Machine-learning estimates, not calculations

ML-predicted r2SCAN gives the +1 state of interstitial Bi in InP (space group F-43m) (zinc-blende) a hopping barrier for long-range diffusion of 0.94 eV.

ML-predicted r2SCAN predicts that Bi on interstitial sites carrying total charge +1 in Ge (space group Fd-3m) (diamond-cubic) has a long-range migration barrier of 1.21 eV.

ML-predicted r2SCAN gives interstitial cobalt diffusion in CdTe (space group F-43m) (zinc-blende, charge +3) a migration energy of 0.82 eV.